Surrogate-model predictions

- HfO2 [Pca21], complex of Sc substituting for Hf and one Sn atom in place of a host Hf atom at nearest-neighbour separation: ML-HSE06 (remark: shallow levels aren't counted) (0/-1) level measured from the valence band maximum 0.74 eV